Approximate values from a learned model for possibly hypothetical materials (not first-principles results):

ML-r²SCAN run on crystalline Mo₃WN₄/a-ZrO₂ stack, with 2 O/nm² at the interface (remark: a learned potential made the glass; this method failed a lab check) finished: effective gate work function φ_m,eff = 4.29 eV
ML-r²SCAN run on Ir₃Hf/a-HfO₂ stack (remark: a learned potential made the glass; this method failed a lab check) finished: effective gate work function φ_m,eff = 4.30 eV
ML-r²SCAN run on crystalline Ta3HfC4 on amorphous Al2O3 (remark: a learned potential made the glass; this method failed a lab check) finished: effective gate work function φ_m,eff = 3.79 eV
ML-r²SCAN run on SnTa/a-HfO₂ stack (remark: a learned potential made the glass; this method failed a lab check) finished: effective gate work function φ_m,eff = 4.37 eV
ML-r²SCAN run on crystalline WPt on amorphous ZrO2 with 2 O/nm² between them (remark: a learned potential made the glass; this method failed a lab check) finished: effective gate work function φ_m,eff = 4.50 eV
ML-r²SCAN run on BeIn/a-Al₂O₃ stack (remark: a learned potential made the glass; this method failed a lab check) finished: effective gate work function φ_m,eff = 3.78 eV
ML-r²SCAN run on crystalline Ti₃TcN₄/a-Al₂O₃ stack (remark: a learned potential made the glass; this method failed a lab check) finished: effective gate work function φ_m,eff = 3.55 eV
ML-r²SCAN run on Ta₃Ag/a-Al₂O₃ stack (remark: a learned potential made the glass; this method failed a lab check) finished: effective gate work function φ_m,eff = 3.88 eV
ML-r²SCAN run on crystalline Hf₃TaN₄/a-HfSiO₄ stack (remark: a learned potential made the glass; this method failed a lab check) finished: effective gate work function φ_m,eff = 4.91 eV
ML-r²SCAN run on Zn3Si on amorphous HfO2 (remark: a learned potential made the glass; this method failed a lab check) finished: effective gate work function φ_m,eff = 3.81 eV
ML-r²SCAN run on CuTc/a-ZrO₂ stack, with 4.5 O/nm² at the interface (remark: a learned potential made the glass; this method failed a lab check) finished: effective gate work function φ_m,eff = 4.73 eV
ML-r²SCAN run on Y₃Ti/a-HfSiO₄ stack (remark: a learned potential made the glass; this method failed a lab check) finished: effective gate work function φ_m,eff = 3.70 eV
ML-r²SCAN run on crystalline CuPt on amorphous Al2O3 (remark: a learned potential made the glass; this method failed a lab check) finished: effective gate work function φ_m,eff = 5.27 eV
ML-r²SCAN run on MgSi on amorphous ZrO2 (remark: a learned potential made the glass; this method failed a lab check) finished: effective gate work function φ_m,eff = 3.58 eV
ML-r²SCAN run on Al₃Sn/a-ZrO₂ stack (remark: a learned potential made the glass; this method failed a lab check) finished: effective gate work function φ_m,eff = 3.67 eV
ML-r²SCAN run on Ir₃Os/a-Al₂O₃ stack (remark: a learned potential made the glass; this method failed a lab check) finished: effective gate work function φ_m,eff = 4.92 eV
ML-r²SCAN run on W₃Ni/a-SiO₂ stack (remark: a learned potential made the glass; this method failed a lab check) finished: effective gate work function φ_m,eff = 4.24 eV
ML-r²SCAN run on largely disordered CaHf/a-HfO₂ stack (remark: a learned potential made the glass; this method failed a lab check) finished: effective gate work function φ_m,eff = 3.33 eV
ML-r²SCAN run on Ba₃Al/a-HfSiO₄ stack, with 2 O/nm² at the interface (remark: a learned potential made the glass; this method failed a lab check) finished: effective gate work function φ_m,eff = 3.59 eV
ML-r²SCAN run on TiLa/a-ZrO₂ stack (remark: a learned potential made the glass; this method failed a lab check) finished: effective gate work function φ_m,eff = 3.58 eV
ML-r²SCAN run on NbSr/a-SiO₂ stack (remark: a learned potential made the glass; this method failed a lab check) finished: effective gate work function φ_m,eff = 2.88 eV
ML-r²SCAN run on PdTi/a-Al₂O₃ stack (remark: a learned potential made the glass; this method failed a lab check) finished: effective gate work function φ_m,eff = 4.01 eV
ML-r²SCAN run on Ti3Y on amorphous SiO2 (remark: a learned potential made the glass; this method failed a lab check) finished: effective gate work function φ_m,eff = 3.27 eV
ML-r²SCAN run on SnTa/a-SiO₂ stack (remark: a learned potential made the glass; this method failed a lab check) finished: effective gate work function φ_m,eff = 4.47 eV